{"formula": "Rb8Ga3SnTe16", "sg": "C2/m", "xc": "ML-r2SCAN+rVV10", "E_f [eV atom⁻¹]": -0.78}
{"formula": "KNa2GaO3", "sg": "Pnma", "xc": "ML-r2SCANh", "remark": "without LO-TO splitting", "highest optical phonon frequency at Γ [1/cm]": 731}
{"formula": "film of tetragonal Rb2HgO2(001) on orthorhombic Al4CO4(010)", "xc": "ML-r2SCAN+rVV10", "remark": "this method failed a lab check", "work of separation [J/m²]": 0.28}
{"formula": "Zr", "sg": "Im-3m", "case": "dilute Ti impurity", "xc": "ML-r²SCAN", "solution energy E_sol (elemental solute reference) [eV]": 0.34}
{"formula": "V2Pd4Au3", "sg": "Immm", "xc": "ML-r²SCAN", "E_f [eV atom⁻¹]": -0.22}
{"formula": "Ba4Sn3O10", "sg": "Cmce", "xc": "ML-PBEsol+U", "static dielectric constant": 22.2}
{"formula": "La2YPd2", "sg": "P4/mbm", "xc": "ML-HSE", "estimated bandgap [eV]": 0.00}
{"formula": "Ba3Al2F12", "sg": "Pnnm", "case": "O on F's site", "xc": "ML-r2SCAN with HSE06 band edges", "remark": "further charges may be stable", "transition level ε(+/0) measured from the VBM [eV]": 1.38}